Surrogate-model predictions

We ran surrogate HSE06 on the strontium–beryllium complex (Sr_Ga–Be_i) in gallium mononitride (GaN) and found that its association energy for (Sr_Ga-Be_i)^{+1} from Sr_Ga^{-1} + Be_i^{+2} (positive means attraction) is 1.54 eV.
When Li on Hf's site next to Nb on Hf's site in monoclinic HfO2 (P21/c) is calculated with estimated HSE06, the association energy for (Li_Hf-Nb_Hf)^{-3} from Li_Hf^{-3} + Nb_Hf^{0} (positive means attraction) is 0.23 eV.